Estimated by a model fitted to DFT

{"compound": "alpha-SnO", "system": "substitutional N impurity at the O site complexed with a substitutional Sr impurity at the Sn site (N_O–Sr_Sn)", "method": "ML-hybrid DFT (HSE06)", "pair binding energy for (N_O–Sr_Sn)[-1] formed from N_O[-1] + Sr_Sn[0] (positive if bound) [eV]": -0.19}